Calculated results with some random noise added

With approximate HSE06, we obtain for the Al_{Si}-C_{Si} complex in low quartz (SiO2) a binding energy (positive if they attract) (Al_Si(-1) + C_Si(0) → Al_Si–C_Si(-1)) of 0.49 eV. Calculations on N on C's site next to interstitial H in 4H-SiC (P63mc) with approximate HSE06 yield a binding energy (positive if they attract) (N_C(+1) + H_i(+1) → N_C–H_i(+2)) of -0.52 eV. With approximate HSE06, we obtain for the Ti_{Hf}-O_{i} complex in baddeleyite-type HfO2 a binding energy (positive if they attract) (Ti_Hf(0) + O_i(-2) → Ti_Hf–O_i(-2)) of 0.59 eV. With approximate HSE06, we obtain for the Ge_{Si}-Fe_{i} complex in diamond cubic Si a binding energy (positive if they attract) (Fermi level at mid-gap) of -0.07 eV. Calculations on the Sn_{In}-F_{i} complex in InGaZnO4 (P2/m) (ordered alloy structure) with approximate HSE06 (remark: Sn_In–F_i(+1) is lower with its parts further apart; the host may rearrange around Sn_In–F_i(+1); Sn_In–F_i can rearrange into a lower defect; F_i can rearrange into a lower defect) yield a binding energy (positive if they attract) (Sn_In(+1) + F_i(0) → Sn_In–F_i(+1)) of 0.27 eV.